Machine-learning estimates, not calculations

Crystal & Symmetry & Case & Theory & Migration barrier [eV] \\
\hline
monoclinic ZrO2 & P21/c & O-vacancy-assisted migration of O-site As, charge state +1 & ML-predicted HSE & 2.73 \\
rhombohedral YOF & R-3m & Y-vacancy-assisted migration of Y-site Cd, charge state -4 & estimated HSE & 2.72 \\
zincblende InP & F-43m & interstitial Pt diffusion, charge state +2 & ML-estimated r²SCAN & 1.05 \\
α-quartz GeO2 & P3121 & interstitial B diffusion, charge state +1 & ML-predicted r²SCAN & 1.81 \\
zincblende GaAs & F-43m & As-vacancy-assisted migration of As-site I, charge state +3 & ML-predicted r²SCAN & 2.61 \\
diamond-cubic C & Fd-3m & interstitial Ru diffusion, charge state +2 & surrogate r²SCAN & 3.22 \\
fluorite-type CoSi2 & Fm-3m & Si-vacancy-assisted migration of Si-site Au & estimated r²SCAN & 1.86 \\
Rh & Fm-3m & He migration by the interstitial mechanism, fcc & ML-estimated r²SCAN & 0.45 \\
rutile SnO2 & P42/mnm & interstitial Cr diffusion, charge state +4 & ML-r²SCAN & 1.19 \\
polar orthorhombic HfO2 & Pca21 & interstitial Bi diffusion, charge state +5 & ML-HSE & 2.68 \\
θ-Al2O3 & C2/m & interstitial Ta diffusion, charge state +2 & ML-r²SCAN & 1.54 \\
fcc Au & Fm-3m & Au-vacancy-assisted migration of Au-site Ca & estimated r²SCAN & 0.95 \\
SiC & P63mc & S migration by the interstitial mechanism, 4H, charge -2 & ML-predicted r²SCAN & 1.57 \\
diamond-cubic Si & Fd-3m & Si-vacancy-assisted migration of Si-site Mn, charge state 0 & estimated r²SCAN & 1.25 \\
rocksalt MgO & Fm-3m & interstitial As diffusion, charge state +5 & surrogate r²SCAN & 3.05 \\
α-quartz SiO2 & P3221 & interstitial Fe diffusion, charge state 0 & estimated r²SCAN & 0.26 \\
bulk 2H-WSe2 & P63/mmc & interstitial Br diffusion, charge state -1 & estimated r²SCAN & 1.2 \\
rutile TiO2 & P42/mnm & Ti-vacancy-assisted migration of Ti-site Be, charge state -6 & estimated HSE & 1.46 \\
Y2O3 & Ia-3 & As migration by the interstitial mechanism, bixbyite, charge +1 & ML-estimated r²SCAN & 1.2 \\
wurtzite BeO & P63mc & Be-vacancy-assisted migration of Be-site Zr, charge state 0 & ML-predicted HSE & 2.48 \\
bixbyite In2O3 & Ia-3 & interstitial W diffusion, charge state +2 & estimated r²SCAN & 1.7 \\
β-Si3N4 & P63/m & interstitial Te diffusion, charge state 0 & surrogate r²SCAN & 0.21 \\
HfZrO4 & Pc & N migration by the interstitial mechanism, ordered ferroelectric, charge -1 & surrogate HSE & 1.04 \\
Sc2O3 & Ia-3 & Ta migration by the interstitial mechanism, bixbyite, charge +5 & estimated r²SCAN & 2.4 \\